Neither calculated nor measured, every value below is a machine-learned model's estimate of what the named method would find. Some random noise has been added.

The ML-HSE06 prediction for the neutral-pair binding energy of the Nb-on-Ge substitution in the first coordination shell of the Cr_i defect in Ge is 1.9 eV.
For a system consisting of SiGe, ordered as zinc blende (the real alloy is random) with one Co atom in an interstitial position sitting right next to Br substituting for Si, the ML-HSE06 pair binding energy (neutral charge states, negative if unbound) is about 1.4 eV.
The ML-r2SCAN number for the interface segregation energy (lowest-energy interface site minus semiconductor bulk site) of interstitial Pd at the interface of SiGe(110) with an overlayer of TiSi (FeB type) (remark: an idealized interface) is about -2.0 eV.
Next is a single La atom replacing Si next to the Si vacancy in SiGe, ordered as zinc blende (the real alloy is random), where ML-HSE06 puts the binding energy (energy released when two neutral defects form a neutral pair) at 2.8 eV.
In ML-r2SCAN, the segregation energy (best interface site versus semiconductor bulk, negative values favour pile-up) associated with a substitutional Be atom at the interface between La and SiGe(001) (remark: an idealized interface) is -0.81 eV.
The ML-HSE06 number for the binding energy (cost of moving the two defects far apart, all species neutral) of the nearest-neighbour configuration of an extra Fe atom between lattice sites and Br substituting for O in BeO (P63mc) is about -1.0 eV.
The ML-HSE06 prediction for the binding energy (separated minus paired, all defects neutral) of a substitutional Mo atom and an interstitial vanadium atom side by side in Ge (Fd-3m) is 2.7 eV.
The pairwise binding energy that ML-HSE06 assigns to Al at a site normally held by Ge directly beside substitutional In on the Ge site in Ge (remark: all defects neutral) is 0.0 eV.
Based on ML-HSE06, the pair binding energy (neutral charge states, negative if unbound) for substitutional C on the Zn site with a single Pd interstitial as its nearest neighbour in zinc-blende ZnSe is estimated at about 2.4 eV.
At the ML-r2SCAN level, the segregation energy (dopant energy at the best interface site minus that inside the semiconductor) for one Zn atom in place of a host Ge atom at an interface site in the Ni3Ge/Ge(111) stack (remark: an idealized interface) is -0.55 eV.
The table lists the ML-r2SCAN interface segregation energy for the C interstitial in the interfacial region of Ru2Si/Ge(111) (remark: an idealized interface) as about -2.1 eV.
We consider a layer of Mo(110) on a substrate of Fe2P-type Pd2Si(10-11) with a sheet density of 9.4e14 S atoms per cm² sandwiched between them (remark: this method has passed no lab check, and failed one on pairs that react), for which the ML-r2SCAN+rVV10 work of separation (relaxed separated slabs minus the joined interface, per unit area, with the impurity on its preferred side) is 1.1 J/m2.
The entry for SiGe (F-43m) with a single Ga atom replacing Si sitting right next to Li at an interstitial site records the ML-HSE06 pair binding energy (neutral charge states, negative if unbound) as 1.5 eV.
The best-site segregation energy for a substitutional N atom located at the Si(001)/amorphous SiO1.22N0.52 boundary (remark: an idealized interface; a learned potential made the glass), according to ML-r2SCAN, is -1.79 eV.
Within the ML-r2SCAN+rVV10 approximation, the relaxed film-substrate work of separation for the Cu(111)/IrO2(101) (rutile structure) stack with Zr at an areal density of 6.1 nm^-2 between the layers (remark: this method has passed no lab check, and failed one on pairs that react) takes the value about 1.5 J/m².
Question: For Ta on the Ge sublattice immediately neighbouring As occupying one Ge site in SiGe, ordered as zinc blende (the real alloy is random) (remark: all defects neutral), what is the pairwise binding energy in ML-HSE06? Answer: 0.4 eV.
